Machine-learning estimates, not calculations

Crystal, Theory, Remark, Work of separation [J/m²]
Pt(111) on TiC(110) (rock salt structure), surrogate r²SCAN+rVV10, "this method has passed no lab check, and failed one on pairs that react", 4.98
IrSi (011) (Pnma) grown on TmMg (100) (Pm-3m), surrogate r²SCAN+rVV10, -, 3.7
ScNi2 (111) (Fd-3m) grown on Co (10-11) (P63/mmc), surrogate r²SCAN+rVV10, -, 4.06
Ag2F (10-10) (P-3m1) grown on PtGe2 (110) (Pnnm), surrogate r²SCAN+rVV10, -, 1.63
Cd(0001) on TiSi2(010) (C54 structure), surrogate r²SCAN+rVV10, "this method has passed no lab check, and failed one on pairs that react", 1.4
Ag2F (10-10) (P-3m1) grown on LaCu2 (10-11) (P6/mmm), surrogate r²SCAN+rVV10, -, 2.73
Au(001) on VSi2(11−21) (C40 structure), surrogate r²SCAN+rVV10, "this method has passed no lab check, and failed one on pairs that react", 2.72
Cs2O (0001) (R-3m) grown on BN (110) (F-43m), surrogate r²SCAN+rVV10, -, 0.65
Fe3C (010) (Pnma) grown on SrMoO4 (101) (I41/a), surrogate r²SCAN+rVV10, this method failed a lab check: work of separation, 0.86
TiSi2 (010) (Cmcm) grown on HoMg (100) (Pm-3m), surrogate r²SCAN+rVV10, -, 3.14
HfW2 (100) (Fd-3m) grown on NiS (11-20) (R3m), surrogate r²SCAN+rVV10, -, 4.16
P213 CoSi(100) on F-43m YNiBi(100), surrogate r²SCAN+rVV10, this method failed a lab check: work of separation, 2.81
NbGe2 (10-11) (P6222) grown on MgI2 (0001) (P-3m1), surrogate r²SCAN+rVV10, this method failed a lab check: work of separation, 0.27
ScS (100) (Fm-3m) grown on GeSe (001) (Pnma), surrogate r²SCAN+rVV10, this method failed a lab check: work of separation, 0.66
R-3m PtCoO2(0001) on Cmcm HfGe2(021), surrogate r²SCAN+rVV10, -, 4.83
YSe (100) (Fm-3m) grown on BaZrN2 (001) (P4/nmm), surrogate r²SCAN+rVV10, this method failed a lab check: work of separation, 1.26
Ir (111)–MnP-structured PdSi (111) interface, surrogate r²SCAN+rVV10, "this method has passed no lab check, and failed one on pairs that react", 3.67
PtSe2 (0001) (P-3m1) grown on SnO2 (110) (P42/mnm), surrogate r²SCAN+rVV10, this method failed a lab check: work of separation, 0.42
P6422 TaSi2(0001) on Pm-3m ScF3(100), surrogate r²SCAN+rVV10, this method failed a lab check: work of separation, 0.78
Pm-3m HfIr3(100) on P4/nmm LiOH(001), surrogate r²SCAN+rVV10, this method failed a lab check: work of separation, 0.83
Ca (110) (Fm-3m) grown on ThTe (110) (Pm-3m), surrogate r²SCAN+rVV10, -, 1.25
TiSi2 (001) (Fddd) grown on RbTbSe2 (10-14) (R-3m), surrogate r²SCAN+rVV10, this method failed a lab check: work of separation, 0.79
Be (0001) (P63/mmc) grown on ZnGa2O4 (100) (Fd-3m), surrogate r²SCAN+rVV10, this method failed a lab check: work of separation, 2.68
PdSb2 (100) (Pa-3) grown on NbB (010) (Cmcm), surrogate r²SCAN+rVV10, -, 2.9
P3121 GeO2(10-10) on Pm-3m KHgF3(110), surrogate r²SCAN+rVV10, -, 1.71
YCo5 (11-21) (P6/mmm) grown on SrSe (100) (Fm-3m), surrogate r²SCAN+rVV10, this method failed a lab check: work of separation, 1.37
VH2 (111) (Fm-3m) grown on BiVO4 (010) (C2/c), surrogate r²SCAN+rVV10, this method failed a lab check: work of separation, 1.4
AlNbO4 (001) (C2/m) grown on ZnS (10-10) (P63mc) [4H polytype], surrogate r²SCAN+rVV10, -, 0.6
W (111) (Im-3m) grown on GeO2 (101) (P42/mnm), surrogate r²SCAN+rVV10, this method failed a lab check: work of separation, 3.34
P4/mbm Hf3Si2(100) on P42/mmc PtS(001), surrogate r²SCAN+rVV10, this method failed a lab check: work of separation, 2.82
TiTe2 (0001) (P-3m1) grown on Pt (111) (Fm-3m), surrogate r²SCAN+rVV10, -, 1.52
Im-3m Ta(100) on Pcca BiGaO3(001), surrogate r²SCAN+rVV10, this method failed a lab check: work of separation, 2.55